Estimated by a model fitted to DFT

ZnO (space group P63mc), Cu migration by the interstitial mechanism, wurtzite, charge +2 by ML-DFT-r2SCAN => migration barrier 0.53 eV
cubic ZnSe (space group F-43m), interstitial Ru (Ru_{i}) diffusion, zinc-blende, charge state +2 by estimated DFT-HSE06 => migration barrier 1.08 eV
diamond cubic Si (space group Fd-3m), Si interstitial complexed with an interstitial vanadium atom by ML-predicted DFT-HSE06 (remark: shallow levels aren't counted) => transition level ε(0/1+) measured from the VBM 0.78 eV
orthorhombic Si2N2O (space group Cmc2_1), interstitial Zn (Zn_{i}) diffusion, orthorhombic, charge state +1 by ML-DFT-r2SCAN => migration barrier 0.46 eV
ferroelectric orthorhombic HfO2, Al incorporated on the Hf sublattice complexed with S incorporated on the O sublattice by estimated DFT-HSE06 => binding energy E_b for (Al_{Hf}-S_{O})′ from Al_{Hf}′ + S_{O}^× (isolated defects minus complex) 1.08 eV
zinc blende Si0.5Ge0.5 (space group F-43m), F incorporated on the Ge sublattice complexed with I incorporated on the Ge sublattice, atomically ordered alloy by ML-predicted DFT-HSE06 => binding energy E_b for (F_{Ge}-I_{Ge})^• from F_{Ge}^× + I_{Ge}^• (isolated defects minus complex) 1.7 eV
wurtzite GaN, Re incorporated on the Ga sublattice complexed with a N vacancy by surrogate DFT-HSE06 (remark: shallow levels aren't counted) => transition level ε(2+/3+) measured from the VBM 0.85 eV
zinc blende GaAs, K incorporated on the Ga sublattice complexed with Sn incorporated on the Ga sublattice by surrogate DFT-HSE06 => binding energy E_b for neutral pair from neutral constituents (isolated defects minus complex) 1.28 eV
B3 AlAs, Cd incorporated on the Al sublattice complexed with Se incorporated on the As sublattice by ML-DFT-HSE06 => binding energy E_b for (Cd_{Al}-Se_{As})^× from Cd_{Al}′ + Se_{As}^• (isolated defects minus complex) 0.65 eV
beta-Si3N4, C incorporated on the Si sublattice complexed with an interstitial C atom by ML-predicted DFT-HSE06 => binding energy E_b for E_F = E_v + E_g/2 (isolated defects minus complex) 2.98 eV
tetragonal ZrO2 (space group P4_2/nmc), interstitial In (In_{i}) diffusion, tetragonal, charge state +3 by ML-DFT-r2SCAN => migration barrier 2.04 eV
tetragonal ZrSiO4 (space group I4_1/amd), interstitial Ta (Ta_{i}) diffusion, zircon-type, charge state +1 by estimated DFT-HSE06 => migration barrier 0.63 eV
4H-SiC, O incorporated on the C sublattice complexed with an interstitial Cu atom by estimated DFT-HSE06 => binding energy E_b for (O_{C}-Cu_{i})^× from O_{C}^× + Cu_{i}^× (isolated defects minus complex) 1.71 eV
α-Al2O3 (space group R-3c), Fe on Al's site next to In on Al's site by surrogate DFT-HSE06 (remark: shallow levels aren't counted) => transition level ε(2-/1-) measured down from the CBM 0.73 eV
wurtzite AlN (space group P6_3mc), Sc incorporated on the Al sublattice complexed with an interstitial K atom by ML-DFT-HSE06 => binding energy E_b for neutral pair from neutral constituents (isolated defects minus complex) 0.35 eV
trigonal La2O3 (space group P-3m1), interstitial Ta (Ta_{i}) diffusion, hexagonal, charge state +5 by estimated DFT-r2SCAN => migration barrier 1.82 eV
C-type Y2O3, Zn incorporated on the Y sublattice complexed with an interstitial Be atom by estimated DFT-HSE06 => binding energy E_b for (Zn_{Y}-Be_{i})^•• from Zn_{Y}^× + Be_{i}^•• (isolated defects minus complex) 0.85 eV
monoclinic Ga2O3, Cl incorporated on the O sublattice complexed with an interstitial Cr atom by surrogate DFT-HSE06 (remark: shallow levels aren't counted) => transition level ε(3+/4+) measured from the VBM 1.04 eV
2H-MoS2 (space group P6_3/mmc), Nb incorporated on the Mo sublattice complexed with an interstitial Li atom by ML-DFT-HSE06 => binding energy E_b for (Nb_{Mo}-Li_{i})^× from Nb_{Mo}′ + Li_{i}^• (isolated defects minus complex) 0.37 eV
cuprite Cu2O, P incorporated on the Cu sublattice complexed with a Cu vacancy by ML-DFT-HSE06 (remark: shallow levels aren't counted) => transition level ε(1-/0) measured from the VBM 1.68 eV
anatase TiO2 (space group I41/amd), Nb on Ti's site next to Sr on Ti's site by ML-DFT-HSE06 (remark: shallow levels aren't counted) => transition level ε(1+/2+) measured down from the CBM 2.86 eV
In2O3 (space group Ia-3), Ga migration by the interstitial mechanism, bixbyite, charge +3 by estimated DFT-r2SCAN => migration barrier 1.03 eV
alpha-quartz GeO2, Mg incorporated on the Ge sublattice complexed with an interstitial N atom by estimated DFT-HSE06 => binding energy E_b for (Mg_{Ge}-N_{i})′′ from Mg_{Ge}′′ + N_{i}^× (isolated defects minus complex) 0.59 eV
hexagonal WSe2 (space group P6_3/mmc), interstitial H (H_{i}) diffusion, bulk 2H, charge state -1 by estimated DFT-HSE06 => migration barrier 1 eV